Estimates for ideal, clean interfaces

I-43m Pd16S7(110) on P4/mbm Ta3B2(110) was studied in surrogate r²SCAN+rVV10, where its W_sep equals 4.31 J/m^2.
the Fe2B(001)/HfO2(010) (Pbca) interface was studied in surrogate r²SCAN+rVV10 (remark: this method failed a lab check: work of separation), where its W_sep equals 2.48 J/m^2.
the Ni3Se2(11-20)/HoRh(100) interface was studied in surrogate r²SCAN+rVV10, where its W_sep equals 3.42 J/m^2.
Within surrogate r²SCAN+rVV10, the Pt2Te3(0001)/NbAs2(20-1) interface is found to have a W_sep of 0.68 J/m^2.
the Cu(111)/FeRh(110) interface was studied in surrogate r²SCAN+rVV10, where its W_sep equals 3.59 J/m^2.
the Co2Al9(001)/Na3As(0001) interface was studied in surrogate r²SCAN+rVV10 (remark: this method failed a lab check: work of separation), where its W_sep equals 1 J/m^2.
Pm-3m TiRe(100) on Pnma LaAsTe(101) was studied in surrogate r²SCAN+rVV10 (remark: this method failed a lab check: work of separation), where its W_sep equals 2.04 J/m^2.
Within surrogate r²SCAN+rVV10, the HfRu(110)/V(110) interface is found to have a W_sep of 4.71 J/m^2.
the W2B(101)/Cs(110) interface was studied in surrogate r²SCAN+rVV10, where its W_sep equals 0.96 J/m^2.
Within surrogate r²SCAN+rVV10, the RhSi(110)/MgPd(110) interface is found to have a W_sep of 2.91 J/m^2.
the Au(110)/IrAs3(110) interface was studied in surrogate r²SCAN+rVV10 (remark: this method failed a lab check: work of separation), where its W_sep equals 2.04 J/m^2.
Within surrogate r²SCAN+rVV10, the FePt(001)/MgB4(001) interface (remark: this method failed a lab check: work of separation) is found to have a W_sep of 4.73 J/m^2.
the NiAs(10-11)/Ni3Si(110) interface was studied in surrogate r²SCAN+rVV10, where its W_sep equals 3.69 J/m^2.
the LaNi2(110)/Sr(10-10) interface was studied in surrogate r²SCAN+rVV10, where its W_sep equals 1.68 J/m^2.
Within surrogate r²SCAN+rVV10, P63mc Ru7B3(10-10) on R-3m HgIn(01-12) is found to have a W_sep of 2.77 J/m^2.
the Y4C5(100)/Pt(100) interface was studied in surrogate r²SCAN+rVV10, where its W_sep equals 3.28 J/m^2.
the Bi(0001)/MgAu(111) interface was studied in surrogate r²SCAN+rVV10, where its W_sep equals 0.98 J/m^2.
Within surrogate r²SCAN+rVV10, the SrNbO3(010)/YPt3(110) interface is found to have a W_sep of 3.29 J/m^2.
Within surrogate r²SCAN+rVV10, the AgGaS2(101)/LaOBr(001) interface is found to have a W_sep of 0.23 J/m^2.
Within surrogate r²SCAN+rVV10, Pm-3m CsAu(110) on I41/amd ZrSiO4(100) is found to have a W_sep of 0.69 J/m^2.
the MgAg(100)/CuAl2(110) interface was studied in surrogate r²SCAN+rVV10, where its W_sep equals 2.09 J/m^2.
Within surrogate r²SCAN+rVV10, the Ni3N(11-21)/Cd(0001) interface is found to have a W_sep of 2.38 J/m^2.
Within surrogate r²SCAN+rVV10, ZrC(001) (rock salt type) with a Pt(001) overlayer (remark: this method has passed no lab check, and failed one on pairs that react) is found to have a W_sep of 3.91 J/m^2.
P6/mmm YB2(10-11) on P63/mmc Zr2InN(0001) was studied in surrogate r²SCAN+rVV10, where its W_sep equals 3.16 J/m^2.
P4/mbm Ta3B2(110) on Fm-3m Rh(100) was studied in surrogate r²SCAN+rVV10, where its W_sep equals 6.3 J/m^2.
Within surrogate r²SCAN+rVV10, Zr-terminated CaZrO3(010) (orthorhombic perovskite type) with a CuPd(110) overlayer (remark: this method failed a lab check: a work of adhesion's change between two substrates) is found to have a W_sep of 1.39 J/m^2.
Within surrogate r²SCAN+rVV10, the Rh(111)/ZnPtF6(01-12) interface (remark: this method failed a lab check: work of separation) is found to have a W_sep of 0.86 J/m^2.
the ErMg(110)/CaSnF6(01-12) interface was studied in surrogate r²SCAN+rVV10 (remark: this method failed a lab check: work of separation), where its W_sep equals 3.83 J/m^2.
Within surrogate r²SCAN+rVV10, the Er(0001)/Ga(001) interface is found to have a W_sep of 2.81 J/m^2.
the Ta(110)/In(001) interface was studied in surrogate r²SCAN+rVV10, where its W_sep equals 2.69 J/m^2.
Within surrogate r²SCAN+rVV10, the Ni2Si(001)/Ca2Ta2O7(100) interface (remark: this method failed a lab check: work of separation) is found to have a W_sep of 1.05 J/m^2.
Within surrogate r²SCAN+rVV10, Ti-terminated Ti3AlC2(0001) (312 MAX type) with a Rh(001) overlayer (remark: this method has passed no lab check, and failed one on pairs that react) is found to have a W_sep of 6.29 J/m^2.